Estimates, from a fitted model

For each compound: ML-estimated fundamental gap [eV]; ML-estimated Vickers hardness H_V [gigapascals]; ML-estimated Debye temperature [K]; ML-estimated heat of formation [eV/atom]; ML-estimated melting point [K]
EuSr1.74Mg0.26Sb2: 0.77 2.29 204 -1.21 1617
In2SrN2Cl2 (R3c): 2.46 3.17 268 -1.08 1261
LuLiSe2: 2.93 2.14 242 -1.87 1758
ErSeI0.2H0.8: 2.11 3.67 243 -1.56 1658
MoSe2O9: 3.35 3.00 261 -1.00 544
Y3Al0.3In0.7S6: 2.63 3.93 301 -2.01 1595
Cr3TlTe2S3: 0.58 2.41 227 -0.66 1307
CaCl1.5I0.5O4: 4.22 1.76 261 -1.12 718
TeH6AuC2Cl3: 2.48 0.99 156 -0.25 388
KPt2As3O12: 2.23 6.9 313 -1.24 1133
Cs0.5K1.5HgF4: 4.52 0.99 197 -2.42 888
Al0.2Ga5.303Cu0.892Se7.605: 1.95 3.32 248 -0.75 1281
BiFe0.98Ni0.02O3: 2.27 4.95 306 -1.47 1320
AlP0.858W0.142: 1.48 7.2 458 -0.64 1958
CrTa0.75Nb0.25O4: 2.67 13.9 550 -2.78 2204
GeRb4Se4: 2.39 0.89 144 -1.18 949
ZnS4GeAg2: 2.54 2.49 254 -0.49 1175
Ba3Er2In0.1P3.9S16: 3.23 2.33 244 -1.37 1271
Ga0.99In0.01N (P63mc): 3.27 15.5 627 -0.73 2290
CdFS3: 2.72 1.54 223 -0.75 714
In2Zn0.96Hg0.04S3.5: 2.55 2.35 243 -0.76 1205
MnNa2O3: 1.92 4.42 514 -1.95 1315
AgSn0.69Pb0.31Se2: 0.58 1.00 168 -0.33 946
HfS5: 1.53 2.43 201 -0.91 948
Ba1.92Ca0.08NdInS5: 2.85 2.83 252 -1.98 1570
SnLaRbSe4: 2.10 1.55 158 -1.36 1187
Zn3B1.93Bi0.07S6: 2.85 3.57 306 -0.73 1149
KFe3Bi2O8: 1.89 4.85 332 -1.60 1304
NiZrLu2O6: 3.23 10.4 431 -3.27 2409
Tl2SbTe3: 0.32 0.54 130 -0.22 738
Zn2MoSe0.8Si0.2O7: 4.20 4.64 314 -1.74 1088
Ca2Sr2P2O: 1.80 4.17 362 -1.87 1779